Surrogate-model predictions

{"compound": "tetragonal CuMnAs(001) grown on monoclinic gallium telluride (20-1)", "method": "ML-estimated r2SCAN+rVV10", "remark": "this method failed a lab check: work of separation", "interfacial work of separation [J m-2]": 0.7}
{"compound": "orthorhombic Pd3Te2(010) grown on tetragonal AlInAs2(100) [zincblende (110)]", "method": "ML-estimated r2SCAN+rVV10", "remark": "this method failed a lab check: work of separation", "interfacial work of separation [J m-2]": 1.12}
{"compound": "rhombohedral bismuth telluride (0001) grown on tetragonal dysprosium oxytelluride (103)", "method": "ML-estimated r2SCAN+rVV10", "interfacial work of separation [J m-2]": 0.33}
{"compound": "anti-ThCr2Si2-type Gd2BiO2(001) grown on C49 zirconium disilicide (010)", "method": "ML-estimated r2SCAN+rVV10", "interfacial work of separation [J m-2]": 2.71}
{"compound": "tin selenide (100) [Pnma] grown on scheelite-type SrZnF4(112)", "method": "ML-estimated r2SCAN+rVV10", "interfacial work of separation [J m-2]": 0.34}
{"compound": "L21 Co2MnGe(100) grown on trigonal lanthanum oxysulfide (01-11)", "method": "ML-estimated r2SCAN+rVV10", "remark": "this method failed a lab check: work of separation", "interfacial work of separation [J m-2]": 1.65}
{"compound": "tetragonal pentatungsten trisilicide (110) grown on rock-salt potassium hydride (110)", "method": "ML-estimated r2SCAN+rVV10", "remark": "this method failed a lab check: work of separation", "interfacial work of separation [J m-2]": 1.2}
{"compound": "I4/m Ti5Te4(110) on R-3 MgTiO3(0001)", "method": "ML-estimated r2SCAN+rVV10", "remark": "this method failed a lab check: work of separation", "interfacial work of separation [J m-2]": 0.58}